Surrogate-model predictions

- P4/mmm FePt(001) on Pnma SnS(100): ML-predicted r2SCAN+rVV10 (remark: this method failed a lab check: work of separation) separation work 2.4 J/m²
- Ti₂Se(010) deposited on Cu(111): ML-predicted r2SCAN+rVV10 separation work 2.6 J/m²